Nb(110) on WO3(001) by ML-r2SCAN+rVV10 with HSE06 band edges (remark: this method failed a lab check) => electron barrier -0.98 eV
Fe3SnGe2Ir6 in C2, monoclinic by ML-r²SCAN => plasma frequency 3.34 eV
amorphous Ge25Si16Sr8Te51 by ML-r2SCAN+rVV10 (remark: a learned potential made the glass) => formation energy -0.12 eV/atom
ZnBeTe2 in I-42d, tetragonal, pair of Be_Zn and Zn_Be antisite defects, charge: 0 by ML-r2SCAN+rVV10 => energy to exchange two nearby atoms 0.14 eV
Ge–Te–Se glass (17 at.% Ge, 74 at.% Te and 9 at.% Se) by ML-r2SCAN with HSE06's shift (remark: a learned potential made the glass; this method failed a lab check) => estimated Tauc gap 0.66 eV
Ca2HoO2(AsO4) in Cmc21, orthorhombic, V_{O}^0 defect, O-rich by ML-r2SCANh => formation energy 2.80 eV
AgZn2InS4 in I-42m, tetragonal by ML-r²SCAN => static dielectric constant 9.0
Ni(111)/Ga2O3(010) (β-gallia type) stack by ML-r2SCAN+rVV10 with HSE06 band edges => electron barrier 1.23 eV
Zn4Ga2Te3(010) surface in P2/m, monoclinic by ML-r2SCAN+rVV10 => work function 4.47 eV
1L-SnS supported on Zn(10-10) by ML-r2SCAN+rVV10 => unrelaxed work of separation 0.52 J/m²
BiRuTcO6(0001) surface in P-31c, trigonal by ML-r²SCAN => ionization potential 3.96 eV
As2O in P1, triclinic by ML-r2SCAN+rVV10 => electron effective mass 0.50 m_e
Ag3InSe3 in P21/c, monoclinic by ML-r2SCAN+rVV10 => estimated band gap 0.36 eV
In(101)/LiCl(100) by ML-r2SCAN+rVV10 (remark: this method failed a lab check) => work of separation 0.25 J/m²
AlGaTe2S in Immm, orthorhombic by ML-r²SCAN => estimated band gap 0.98 eV
WO(P2O7) in C2/m, monoclinic, Ni_{W} defect by ML-DD-RSH-CAM (remark: further charges may be stable) => transition level above valence band (+1/0) 1.40 eV
Lu3FeCo24Pt5Au2 in Cm, monoclinic by ML-r²SCAN => bulk modulus 179 GPa
CaAl9ZrO15(BO3) in P63/m, hexagonal by ML-r²SCAN (remark: without LO-TO splitting) => highest zone-center phonon 1216 cm-1
TiTaC2 in P4/mmm, tetragonal by ML-r2SCAN, from the Fermi surface => mean plasma frequency 6.47 eV
Mg5PaN5 in P-1, triclinic by ML-r²SCAN => bulk modulus 123 GPa
ZrPt4 in P4/m, tetragonal by ML-r²SCAN => formation energy -0.88 eV/atom
CrCu in Pm-3m, (100) surface by ML-r²SCAN => work function 4.11 eV
a-P0.9Sc0.1O1.5 on top of GaN by ML-r2SCAN with hybrid band edges (remark: a learned potential made the glass; this method failed a lab check) => electron barrier 4.64 eV
Al-Si-Ca-O-N glass (cation ratio Al:Si:Ca = 71:25:4, N/(N+O) = 0.49) by ML-r²SCAN (remark: a learned potential made the glass) => static dielectric constant 9.3